Rough figures, taken from calculations and perturbed at random.

Method: approximate HSE06 + SOC; property: band offset CBM(In₀.₁₂₅Al₀.₈₇₅Sb) − CBM(In₀.₅Ga₀.₅As₀.₈₇₅Sb₀.₁₂₅); structure: the interface of In₀.₅Ga₀.₅As₀.₈₇₅Sb₀.₁₂₅ with InAlSb (In fraction 0.125) (substrate: GaP₀.₀₆₂₅Sb₀.₉₃₇₅(001)); value: 1.3 eV.
Density functional theory with approximate HSE06 + SOC puts the band offset CBM(ZnTe) − CBM(InAs) for InAs/ZnTe on InAs(110) (remark: this method failed a lab check: barrier for electrons) at 1.6 eV.
Estimated band offset CBM(InP) − CBM(In₀.₉₃₇₅Ga₀.₀₆₂₅As₀.₈₁₂₅P₀.₁₈₇₅) for the interface of In₀.₉₃₇₅Ga₀.₀₆₂₅As₀.₈₁₂₅P₀.₁₈₇₅ with InP (substrate: InP(001)) (approximate HSE06 + SOC): about 0.70 eV.
In the approximate HSE06 + SOC description of AlAs0.1875Sb0.8125/GaAs0.3125Sb0.6875 on InAs(001), the band offset CBM(GaAs₀.₃₁₂₅Sb₀.₆₈₇₅) − CBM(AlAs₀.₁₈₇₅Sb₀.₈₁₂₅) is -0.69 eV.
Checked the approximate HSE06 + SOC band offset CBM(CdS) − CBM(Zn₀.₃₁₂₅Cd₀.₆₈₇₅S₀.₇₅Se₀.₂₅) for Zn0.3125Cd0.6875S0.75Se0.25/CdS on InP(001) and got about -0.4 eV.
In approximate HSE06 + SOC, the band offset CBM(Si₀.₈₄₃₇₅Ge₀.₁₅₆₂₅) − CBM(Si₀.₆₈₇₅Ge₀.₃₁₂₅) associated with the interface of SiGe (Ge fraction 0.3125) with SiGe (Ge fraction 0.15625) (substrate: Si₀.₅Ge₀.₅(001)) is about 0.08 eV.
With approximate HSE06 + SOC, the band offset CBM(In₀.₅₆₂₅Ga₀.₄₃₇₅As₀.₈₇₅Sb₀.₁₂₅) − CBM(In₀.₂₅Ga₀.₇₅Sb) for the interface of InGaSb (In fraction 0.25) with In₀.₅₆₂₅Ga₀.₄₃₇₅As₀.₈₇₅Sb₀.₁₂₅ (substrate: InAs(001)) is -0.91 eV.
